Machine-learning estimates, not calculations

| crystal | method | remark | W_sep [J m⁻²] |
|---|---|---|---|
| Sc(0001) on top of TiC(001) | estimated r2SCAN+rVV10 | this method has passed no lab check, and failed one on pairs that react | 3.16 |
| Au(111)/InP(111)A stack | estimated r2SCAN+rVV10 | this method failed a lab check: work of separation | 1.61 |
| NiAl(111)/Li(100) stack | estimated r2SCAN+rVV10 | - | 2.48 |
| CuAl(101̄)/NiSb(101̄0) stack | estimated r2SCAN+rVV10 | - | 2.34 |
| GdSb(100)/SrCuAs(0001) stack | estimated r2SCAN+rVV10 | this method failed a lab check: work of separation | 0.81 |
| Ag(111)/SrBiO₃(011) stack | estimated r2SCAN+rVV10 | this method failed a lab check: work of separation | 0.78 |
| C2/m Pt3Si(10-1) on R-3m Bi(01-12) | estimated r2SCAN+rVV10 | - | 1.72 |
| Pd₂Si(112̄1)/Co₂Si(001) stack | estimated r2SCAN+rVV10 | - | 3.45 |
| Sr(001) on top of Nb₂C(011̄2) | estimated r2SCAN+rVV10 | this method has passed no lab check, and failed one on pairs that react | 1.48 |
| HfB₂(101̄1)/Hf(0001) stack | estimated r2SCAN+rVV10 | - | 4.51 |
| Ti₅Te₄(100)/KAgO(101) stack | estimated r2SCAN+rVV10 | this method failed a lab check: work of separation | 0.72 |
| ThSe(100)/HfW₂(100) stack | estimated r2SCAN+rVV10 | - | 2.59 |